crystal; space group; system; theory; result
Lu3Si5 on GaP(001); -; -; ML-DFT-r2SCAN; interfacial energy 0.0 J m⁻²
Be20AsN3O14; #2; -; ML-DFT-HSE06; predicted VBM–CBM gap 4.1 eV
K2PtSe2; Immm; at 300 K; ML-r2SCAN+rVV10; lattice thermal conductivity without isotope scattering 3 W m-1 K-1
SnIn2MgP4(110); #31; -; ML-r2SCAN+rVV10; VBM depth below vacuum 5.6 eV